Rough figures, taken from calculations and perturbed at random

approximate HSE06 gives Mg on Hf's site next to interstitial H in monoclinic HfO2 an energy released by the reaction Mg_Hf(-2) + H_i(-1) → Mg_Hf–H_i(-3) of -0.12 eV. approximate HSE06 gives a complex of one Sc atom in place of a host Zr atom and Sc substituting for Zr at nearest-neighbour separation in monoclinic ZrO2 a binding energy (positive if they attract) (Sc_Zr(-1) + Sc_Zr(-1) → Sc_Zr–Sc_Zr(-2)) of -0.19 eV. approximate HSE06 predicts that Al on Ga's site next to interstitial N in wurtzite GaN (P63mc) has a charge-neutral pair binding energy of -0.23 eV. approximate HSE06 gives Mg on Al's site next to Si on Al's site in alpha-Al2O3 (R-3c) a binding energy (positive if they attract) (between neutral defects) of 7.53 eV.